Machine-learning estimates, not calculations

Calculations on Nb on Hf's site next to interstitial Li in monoclinic HfO2 in P21/c with estimated HSE06 yield an E_bind (> 0 is attractive) for Fermi level at the conduction band minimum of 0.12 eV.